ML-r2SCAN+rVV10 predicts that Ca(111) on TaN-ended TaN(0001) (ε-TaN structure) (remark: this method failed a lab check) has an interface separation energy of 3.02 J m-2.
ML-r2SCAN+rVV10 predicts that Sb(0001) on Ti2N(111) (anti-rutile structure) (remark: this method failed a lab check) has an interface separation energy of 1.31 J m-2.
ML-r2SCAN+rVV10 gives the Pd (111)/B-terminated aluminium diboride-type TiB₂ (0001) interface (remark: this method failed a lab check) an interface separation energy of 4.51 J m-2.
ML-r2SCAN+rVV10 predicts that CuAu(101) on Ta2O5(110) (B-type pentoxide structure) (remark: this method failed a lab check) has an interface separation energy of 0.88 J m-2.
ML-r2SCAN+rVV10 predicts that the Al (001)/cubic perovskite-type SrMoO₃ (110) interface (remark: this method failed a lab check) has an interface separation energy of 1.86 J m-2.
ML-r2SCAN+rVV10 gives the Zr (0001)/Hf-terminated orthorhombic perovskite-type SrHfO₃ (010) interface (remark: this method failed a lab check) an interface separation energy of 2.01 J m-2.
ML-r2SCAN+rVV10 gives Pt3Sn(111) on LiTaO3(11−20) (lithium niobate structure) (remark: this method failed a lab check) an interface separation energy of 1.15 J m-2.
ML-r2SCAN+rVV10 predicts that the Mo (110)/molybdenum disilicide-type WSi₂ (110) interface (remark: this method failed a lab check) has an interface separation energy of 5.01 J m-2.
ML-r2SCAN+rVV10 gives the TiAl (101)/Pt-terminated delafossite-type PtCoO₂ (0001) interface (remark: this method failed a lab check) an interface separation energy of 6.26 J m-2.
ML-r2SCAN+rVV10 gives Cu(001) on VB(101) (CrB structure) (remark: this method failed a lab check) an interface separation energy of 3.66 J m-2.
ML-r2SCAN+rVV10 gives Pb(001) on MgF2(101) (rutile structure) (remark: this method failed a lab check) an interface separation energy of 0.27 J m-2.
ML-r2SCAN+rVV10 gives the Ta (110)/anti-CdI2-type Nb₂C (011̄1) interface (remark: this method failed a lab check) an interface separation energy of 4.53 J m-2.